Machine-learning estimates, not calculations

P4/mbm Hf3Si2(100) on an I4/mcm Co2B(211) substrate; ML-estimated r2SCAN+rVV10; work of separation (WoS) 4.67 J m⁻²
P63/mmc Cr2AlC(10-10) on a Fm-3m Cu(110) substrate; ML-estimated r2SCAN+rVV10; work of separation (WoS) 2.26 J m⁻²
Pbcn W2C(010) on a Pm-3m ZrRu(111) substrate; ML-estimated r2SCAN+rVV10; work of separation (WoS) 4.95 J m⁻²
Fd-3m PrPt2(111) on Fm-3m Co2FeAl(100); ML-estimated r2SCAN+rVV10; work of separation (WoS) 3.72 J m⁻²